Machine-learning estimates, not calculations

Compound & Symmetry & System & Theory & Result \\
\hline
GeO2 & P42/mnm & Mo on interstitial sites [+2], rutile & ML-predicted r2SCAN & hopping barrier for long-range diffusion 1.81 eV \\
C & Fd-3m & Nb migration by the vacancy mechanism, diamond-cubic, on C's site, paired with a vacancy of C, charge +1 & surrogate HSE06 & long-range migration barrier 9.82 eV \\
GaP & F-43m & potassium migration by the vacancy mechanism, zinc-blende, on Ga's site, paired with a vacancy of Ga, charge -5 & estimated r2SCAN & migration barrier 2.35 eV \\
Si3N4 & P63/m & interstitial Zn diffusion, β-phase, charge +2 & ML-estimated HSE06 & migration barrier 0.1 eV \\
In2O3 & Ia-3 & vacancy-mediated P diffusion, bixbyite, on In's site, paired with a vacancy of In, charge -1 & ML-predicted HSE06 & migration barrier 2.78 eV \\
ZrO2 & - & Be on the Zr site paired with a Zr vacancy in the -6 charge state, tetragonal & ML-estimated r2SCAN & migration barrier 2.32 eV \\
HfSiO4 & I41/amd & I migration by the vacancy mechanism, zircon-type, on O's site, paired with a vacancy of O, charge +1 & ML-predicted r2SCAN & kinetic barrier to long-range diffusion 4.43 eV \\
CdTe & F-43m & S migration by the interstitial mechanism, zinc-blende, charge -2 & ML-estimated r2SCAN & migration barrier 1.06 eV \\
HfZrO4 & Pc & Ar migration by the interstitial mechanism, ordered ferroelectric, charge 0 & surrogate HSE06 & migration barrier 1.47 eV \\
ZnSe & - & interstitial W atom [+3], zinc-blende & estimated r2SCAN & long-range migration barrier 1.34 eV \\
Cu2O & Pn-3m & interstitial Ta diffusion, cuprite, charge +2 & ML-predicted r2SCAN & migration enthalpy 0.72 eV \\
NiSi & Pnma & Li_Ni with a neighbouring V_Ni, orthorhombic & estimated r2SCAN & migration energy 2.18 eV \\